## P-6m2 GaSe(0001) on Fd-3m Ge(100), fit 2
ML-r2SCAN+rVV10 results
interface dipole: -0.20 eV

## Ag₃LiMg₃ScZn₃ in C2/m
ML-r²SCAN results
Debye temperature: 291 K

## As₄Ni₂Pd in Imma
ML-r²SCAN results
formation energy with spin-orbit coupling: -0.27 eV/atom

## SmPt2Sn in P63/mmc
ML-r²SCAN results
sunlight absorbed by an opaque piece: 42.7 %

## Bi₂CdSn₂ in C2/m
ML-r2SCAN+rVV10 results
elastic constant (C66): 14.2 GPa

## OSSc₄Ti in Cmcm
ML-r²SCAN results
resistivity times mean free path: 37.7 ×10⁻¹⁶ Ω m²

## double perovskite Ca₂NiO₆Os
ML-r²SCAN results
lead of parallel spins over the best other order: -19 meV per magnetic atom

## Mg₁₃Mn₁₄S₄₂ in R-3
ML-r2SCAN+U results
size of the spin polarisation at Fermi level: 99.8 %